Predictions of a model fitted to DFT (not simulated directly).

formula & space group & system & method & remark & result \\
\hline
Cs2Y2PaS6 & C2/m & - & ML-r2SCAN+rVV10 shifted to the HSE06 gap & - & Abbe value 16 \\
tetragonal Sr$_2$AuZn$_4$Ga$_3$ & P$\bar{4}$m2, No. 115 & - & ML-r2SCAN & - & min. plasma freq. 4.2 eV \\
tetragonal FeZnAu$_6$ & P4/mmm, No. 123 & - & ML-r2SCAN & - & Debye temperature (Θ$_D$) 159 K \\
rhombohedral Sr$_3$ScY$_3$Te$_8$ & R$\bar{3}$m, No. 166 & - & ML-r2SCAN+rVV10 & - & optical dielectric constant (imaginary part, 633 nm) 0 \\
orthorhombic GeSc$_4$O$_7$ & Pmn2$_1$, No. 31 & - & ML-r2SCAN & - & F$_{vib}$ including zero-point energy at 298 K 41 meV per atom \\
Y3Au2Ni & P4/mmm & - & ML-r2SCAN & - & CIELAB lightness L* 69 \\
TiCoPtMg & F-43m & - & ML-r2SCAN & - & Debye sound velocity v$_D$ 3.2 km/s \\
tetragonal SrZr$_{12}$Sn$_7$C$_8$ & P$\bar{4}$m2, No. 115 & - & ML-r2SCAN & - & −Re(ε)/Im(ε) at a wavelength of 633 nm 0.0 \\
Ni4InAs3 & P-6m2 & - & ML-r2SCAN+rVV10 & - & absolute DOS spin polarization at E$_F$ 4 % \\
orthorhombic SrAg$_2$P$_4$ & Fddd, No. 70 & - & ML-r2SCAN & - & F$_{vib}$ including zero-point energy at 1000 K -387 meV per atom \\
tetragonal Sn$_{12}$AgZn$_3$ & P4/mmm, No. 123 & - & ML-r2SCAN & - & ω$_p$,max 7.5 eV \\
monoclinic SrZn$_2$(VO$_4$)$_2$ & P2/m, No. 10 & - & ML-r2SCAN & - & valence band DOS mass 7 m_0 \\
orthorhombic Rb$_3$TaTe$_2$S$_2$ & Fmm2, No. 42 & - & ML-r2SCAN+SOC & - & r²SCAN bandgap including SOC 1.9 eV \\
interface between AgMg(110) and Ta-terminated 211 MAX-structured Ta$_2$AlC(0001) & - & - & ML-r2SCAN+rVV10 & this method failed a lab check & work of adhesion (limited to the metal's work of cohesion) 2.2 J/m^2 \\
Sr4LiAs2P & Pnma & - & ML-r2SCAN+SOC & - & spin-orbit-induced spin splitting in the valence band 0.0 meV \\
film of C2/c strontium dialuminate (110) on I$\bar{4}$2d silver gallium telluride (101) & - & - & ML-r2SCAN+rVV10 & - & minimum distance across the interface d$_{min}$ 1.9 Å \\
tetragonal AgAl$_2$PSe$_2$ & I$\bar{4}$m2, No. 119 & at 300 K & ML-r2SCAN+rVV10 & - & ω at 50% κ$_{ph}$ accumulation 88 1/cm \\
SrLaAuTe2Se & Cmcm & - & ML-r2SCAN & - & bandgap calculated with spin–orbit coupling (SOC) 1.0 eV \\
Ag2AuPaO6 & C2/m & - & ML-r2SCAN shifted to the HSE06 gap & - & direct absorption onset at α = 1 μm⁻¹ 1.7 eV \\
junction between Zn$_x$Cd$_{1-x}$Se (x = 0.4375) and InAs$_{1-x}$P$_x$ (x = 0.6875) on In$_{0.75}$Ga$_{0.25}$As$_{0.0625}$P$_{0.9375}$(001) & - & - & ML-HSE06+SOC & - & predicted E$_g$(InAs$_{0.3125}$P$_{0.6875}$) 1.0 eV \\
Ag6BrCl5 & P3m1 & - & ML-r2SCAN+rVV10 & - & m$_e$* in the ab plane 0.3 m_0 \\
monoclinic Cu$_4$PtZnGe$_2$O$_8$ & P2/c, No. 13 & - & ML-r2SCAN & - & total magnetic moment per atom 0.00 Bohr magnetons per atom \\
Nb5Co4Ni2MoRu2 & Cmmm & - & ML-r2SCAN & - & crystal binding energy relative to isolated atoms 5.8 eV per atom \\
ZrPd5B & P4/mmm & - & ML-r2SCAN & probably metallic, and in good metals electrons carry most of the heat & minimum lattice contribution to the thermal conductivity 1.0 W m⁻¹ K⁻¹ \\